A fitted model's guesses for materials that may not exist (not calculations)

yttrium copper thorium sulfide (YCuThS4) in Imma, No. 74 was studied in ML-DFT (r2SCAN), where its formation energy per atom equals -1.84 eV per atom.